Surrogate-model predictions

WC-type ZrTe(10-11) deposited on hexagonal CdS(10-10) by estimated r2SCAN+rVV10 (remark: this method failed a lab check: work of separation) => ideal work of separation 1.5 J/m2
Im-3m Na(110) on Fm-3m Pd(111) by estimated r2SCAN+rVV10 => ideal work of separation 2 J/m2
body-centered tetragonal In(110) deposited on anti-ThCr2Si2-type La2BiO2(103) by estimated r2SCAN+rVV10 => ideal work of separation 0.9 J/m2
Fm-3m BaTe(100) on P21/c TaON(100) by estimated r2SCAN+rVV10 => ideal work of separation 1 J/m2
tetragonal Ta2Si(211) deposited on fcc Pt(110) by estimated r2SCAN+rVV10 => ideal work of separation 5.4 J/m2
P-3m1 ZrTe2(0001) on Fm-3m HoN(100) by estimated r2SCAN+rVV10 (remark: this method failed a lab check: work of separation) => ideal work of separation 0.5 J/m2
Fd-3m LaRh2(111) on P63/mmc ZrNi3(0001) by estimated r2SCAN+rVV10 => ideal work of separation 3.5 J/m2
Cmcm YGe3(001) on Pm-3m LaPd3(111) by estimated r2SCAN+rVV10 => ideal work of separation 2.2 J/m2